Estimates, from a fitted model

For each compound: ML-estimated formation enthalpy [eV per atom]; ML-estimated modulus of compression [gigapascals]
Na$_{0.54}$Ca$_{0.46}$Mg$_{0.6}$Ti$_{0.4}$Si$_{2}$O$_{6}$: -3.13 109
TaOCl3: -1.95 19.6
Ca$_{0.86}$Dy$_{0.05}$Ti$_{0.95}$Al$_{0.14}$SiO$_{5}$: -3.31 128
Pd$_{2}$BrCl$_{6}$: -0.47 17.9
Mn$_{3}$Al$_{2}$(SeO$_{4}$)$_{3}$: -1.96 84
Ba$_{2}$Sb (P4/nmm): -1.02 27.6
Be$_{2}$SeS$_{4}$: -0.69 28.4
Ru$_{2}$FeSi: -0.37 260
TiGePd$_{2}$: -0.67 155
Zn2SnBr8: -0.98 12.2
Fe$_{3}$Be$_{5}$: -0.20 154
GdCo0.9Cu0.1O2.968: -2.57 177
MnVF$_{7}$: -2.82 18.2
GdI: -1.27 33.3
PtC: 0.29 234
MoBr$_{5}$: -0.57 11.2
GeCl$_{2}$: -0.91 19.2
Al2La3: -0.42 48.2
NaMn2B4F17: -3.06 30.0
Co$_{4}$RhZr$_{5}$: -0.50 142
FeH$_{2}$: 0.00 117
Cu$_{9}$As$_{2}$O$_{8}$: -0.80 70
Cs3Rb(MoO4)2: -2.24 24.2
ScBi: -0.89 60